Estimated by a model fitted to DFT

Interstitial Fe next to interstitial N in β-Ga2O3 in C2/m was studied in ML-estimated HSE, where its pairing energy for Fermi level in the middle of the gap (positive means attraction) equals 0.84 eV.
Within estimated HSE, Na at an interstitial site paired with a Ta-on-Ti substitution in rutile (TiO2) is found to have a pairing energy for Fermi level in the middle of the gap (positive means attraction) of -0.06 eV.
Within estimated r²SCAN, As_i migration in ZnSe in F-43m, #216 (zinc-blende, q = -1) is found to have a migration barrier of 0.69 eV.
An Y-on-Ga substitution paired with an Ag-on-Ga substitution in zinc-blende GaSb was studied in ML-estimated HSE (remark: shallow levels aren't counted), where its acceptor ionization energy (1-/0) equals 0.14 eV.
Within ML-estimated HSE, a Te-on-C substitution paired with an As-on-Si substitution in β-SiC is found to have a pairing energy for Fermi level at the conduction band minimum (positive means attraction) of -0.43 eV.
Within ML-predicted HSE, a Sn-on-Si substitution paired with a Nb-on-Si substitution in β-Si3N4 (remark: shallow levels aren't counted) is found to have a (1-/0) acceptor level below the conduction band of 2.18 eV.
La on Y's site next to a vacancy of O in cubic Y2O3 in Ia-3 was studied in ML-estimated HSE (remark: shallow levels aren't counted), where its (1+/2+) double donor level above the valence band equals 3.06 eV.
Co at an interstitial site paired with a Sr-on-Hf substitution in monoclinic HfO2 was studied in ML-predicted HSE, where its pairing energy for Sr_Hf′′ + Co_i^••• → (Sr_Hf–Co_i)^• (positive means attraction) equals 1.96 eV.
Al on Ga's site next to La on In's site in InGaZnO4 in P2/m (an ordered alloy) was studied in surrogate HSE, where its pairing energy for Al_Ga^× + La_In^× → (Al_Ga–La_In)^× (positive means attraction) equals 0.03 eV.
Al on Zr's site next to interstitial Co in HfZrO4 in Pc (an ordered alloy) was studied in surrogate HSE (remark: shallow levels aren't counted), where its (2-/1-) double acceptor level above the valence band equals 5.19 eV.
Within surrogate HSE, Fe at an interstitial site paired with an In-on-Ga substitution in wurtzite GaN in P63mc, #186 is found to have a pairing energy for Fermi level at the conduction band minimum (positive means attraction) of 0.1 eV.
Within ML-estimated r²SCAN, diffusion of C-site F via C vacancies in TiC in Fm-3m, #225 (rock-salt) is found to have a migration barrier of 3.4 eV.